Machine-learning estimates, not calculations

| formula | method | remark | work of separation per unit area [J m⁻²] |
|---|---|---|---|
| tetragonal Fe2B(101)/hexagonal Re(10-11) junction | ML-predicted r2SCAN+rVV10 | - | 5.1 |
| P6/mmm TaB2(10-11) on R-3m Bi(0001) | ML-predicted r2SCAN+rVV10 | - | 0.9 |
| cubic FeRh(110)/rhombohedral Ni3Se2(10-11) junction | ML-predicted r2SCAN+rVV10 | - | 2.3 |
| orthorhombic Pd2B(010)/cubic NdMg2(110) junction | ML-predicted r2SCAN+rVV10 | - | 2.9 |
| tetragonal CoSn2(100)/rhombohedral CsICl2(01-12) junction | ML-predicted r2SCAN+rVV10 | this method failed a lab check: work of separation | 0.3 |
| cubic TbZn(110)/cubic AuZn(111) junction | ML-predicted r2SCAN+rVV10 | - | 2.7 |
| cubic CdTe(111)B/trigonal CaCd2As2(0001) junction | ML-predicted r2SCAN+rVV10 | - | 0.6 |
| orthorhombic CoGe2(201)/cubic ScPt(110) junction | ML-predicted r2SCAN+rVV10 | - | 2.5 |